Machine-learning estimates, not calculations

surrogate DFT-HSE06 predicts that the complex formed by an interstitial Li atom and Ge replacing Ga in gallium arsenide GaAs has an E_bind (positive = bound) for Ge(Ga)¹⁺ + Liᵢ¹⁺ + 2 e⁻ -> (Ge(Ga)-Liᵢ)⁰ of -0.08 eV.